Output of a DFT surrogate for known or invented materials (not simulated directly).

[ML-r2SCAN shifted to the HSE06 gap] hexagonal Gd2 Mn2 O3 Se14 Y8 (space group P6_3mc, No. 186): refractive index at 589 nm = 2.80
[ML-r2SCAN+rVV10 shifted to the HSE06 gap] monoclinic Cl14 Ge3 K2 Na2 Zn2 (space group P2_1, No. 4): refractive index at 589 nm = 1.87
[ML-r2SCAN+rVV10 shifted to the HSE06 gap] monoclinic ordered BeGe0.5Si2.5As2 (space group Cm, No. 8): refractive index at 589 nm = 3.72
[ML-r2SCAN shifted to the HSE06 gap] monoclinic B10 K2 O17 Rb2 (space group C2/c, No. 15): refractive index at 589 nm = 1.55
[ML-r2SCAN+rVV10 shifted to the HSE06 gap] monoclinic C13H15Ge3O2 (space group P2_1/m, No. 11): refractive index at 589 nm = 1.93
[ML-r2SCAN shifted to the HSE06 gap] tetragonal K1 Mn4 Se6 Tl1 (space group I4mm, No. 107): refractive index at 589 nm = 3.10
[ML-r2SCAN shifted to the HSE06 gap] triclinic C7H4Cl4FGaO (space group P-1, No. 2): refractive index at 589 nm = 1.78
[ML-r2SCAN shifted to the HSE06 gap] monoclinic Cs3 Mn1 O8 Se1 (space group C2/m, No. 12): refractive index at 589 nm = 1.82
[ML-r2SCAN+rVV10 shifted to the HSE06 gap] tetragonal Cl4 Cs2 Sr1 (space group I4/mmm, No. 139): refractive index at 589 nm = 1.61
[ML-r2SCAN+rVV10 shifted to the HSE06 gap] MnH2C6O4S (space group C2/c): refractive index at 589 nm = 1.86
[ML-r2SCAN+rVV10 shifted to the HSE06 gap] CsNaThAgBrCl6 (space group P-31c): refractive index at 589 nm = 1.70
[ML-r2SCAN shifted to the HSE06 gap] monoclinic As1 Mg3 O16 S3 Y1 (space group P2/m, No. 10): refractive index at 589 nm = 1.63
[ML-r2SCAN shifted to the HSE06 gap] orthorhombic Au4 Ga6 S11 Sr2 (space group Fddd, No. 70): refractive index at 589 nm = 2.66
[ML-r2SCAN shifted to the HSE06 gap] triclinic Ga1 O39 Y25 (space group P1, No. 1): refractive index at 589 nm = 1.91
[ML-r2SCAN shifted to the HSE06 gap] rhombohedral O3 Rh1 Y1 (space group R3, No. 146): refractive index at 589 nm = 2.65
[ML-r2SCAN+rVV10 shifted to the HSE06 gap] monoclinic Ag1 Br5 Sr2 (space group C2/c, No. 15): refractive index at 589 nm = 1.93
[ML-r2SCAN shifted to the HSE06 gap] triclinic Cr1 S14 Si2 Y6 (space group P1, No. 1): refractive index at 589 nm = 2.59
[ML-r2SCAN+U shifted to the HSE06 gap] orthorhombic Ba1 Co1 F4 (space group Cmc2_1, No. 36): refractive index at 589 nm = 1.56
[ML-r2SCAN+U shifted to the HSE06 gap] PbFeNbO6 (space group P312): refractive index at 589 nm = 2.61
[ML-r2SCAN+rVV10 shifted to the HSE06 gap] C5Au10N7NaO2 (space group P-1): refractive index at 589 nm = 2.78
[ML-r2SCAN+rVV10 shifted to the HSE06 gap] orthorhombic As1 Au1 Se1 (space group Pca2_1, No. 29): refractive index at 589 nm = 5.02
[ML-r2SCAN+rVV10 shifted to the HSE06 gap] orthorhombic Bi1 Cs3 P2 S8 (space group P2_12_12_1, No. 19): refractive index at 589 nm = 2.30
[ML-r2SCAN shifted to the HSE06 gap] K3Sr6Zn3P9N14 (space group P31m): refractive index at 589 nm = 2.33
[ML-r2SCAN shifted to the HSE06 gap] tetragonal Ba1 F8 Pu1 Rb2 (space group I-4m2, No. 119): refractive index at 589 nm = 1.48